Machine-learning estimates, not calculations

- orthorhombic SrH2(100) on a monoclinic SrGeO3(11-1) substrate: ML-predicted r2SCAN+rVV10 interface separation energy 0.82 J/m²
- cubic SrF2(111) on a cubic CsF(100) substrate: ML-predicted r2SCAN+rVV10 interface separation energy 0.27 J/m²
- Al(111) bonded to lithium niobate-type LiTaO3(11−20): ML-predicted r2SCAN+rVV10 (remark: this method failed a lab check: a work of adhesion's change between two substrates) work of interfacial separation per unit area 1.39 J/m²
- P-6m2 ZrTe(10-11) on P-31m BaSb2O6(10-12): ML-predicted r2SCAN+rVV10 (remark: this method failed a lab check: work of separation) interface separation energy 2.56 J/m²
- R-3m SrSn2As2(0001) on R-3m Bi2Se3(0001): ML-predicted r2SCAN+rVV10 (remark: this method failed a lab check: work of separation) interface separation energy 0.42 J/m²
- D03 LaMg3(100) on a cubic SrTl(100) substrate: ML-predicted r2SCAN+rVV10 interface separation energy 1.81 J/m²
- Pm-3m UO3(100) on I-4 ZnGa2Te4(100): ML-predicted r2SCAN+rVV10 interface separation energy 0.45 J/m²
- P4/mmm FePd(001) on Fd-3m LaPt2(110): ML-predicted r2SCAN+rVV10 interface separation energy 3.29 J/m²
- hexagonal TiB2(10-11) on an orthorhombic Sr2Ge(010) substrate: ML-predicted r2SCAN+rVV10 (remark: this method failed a lab check: work of separation) interface separation energy 1.77 J/m²
- bct In(001) on a hexagonal Y5Ge3(10-10) substrate: ML-predicted r2SCAN+rVV10 interface separation energy 2.04 J/m²
- P4/nmm CaHI(001) on I-42d ZnSiAs2(100): ML-predicted r2SCAN+rVV10 interface separation energy 0.19 J/m²
- Cmcm ZrSi2(021) on Pm-3m CoAl(110): ML-predicted r2SCAN+rVV10 interface separation energy 3.38 J/m²
- Cd(0001) on BaO(110) (rock salt structure): ML-predicted r2SCAN+rVV10 (remark: this method failed a lab check: a work of adhesion's change between two substrates) work of interfacial separation per unit area 0.88 J/m²
- tetragonal Sn(101) on a hexagonal YCu5(0001) substrate: ML-predicted r2SCAN+rVV10 interface separation energy 2.3 J/m²
- cubic TiRu(111) on a hexagonal Ta2GaC(0001) substrate: ML-predicted r2SCAN+rVV10 interface separation energy 5.07 J/m²
- 3C-Ag(111) on an antifluorite Rh2P(100) substrate: ML-predicted r2SCAN+rVV10 interface separation energy 2.9 J/m²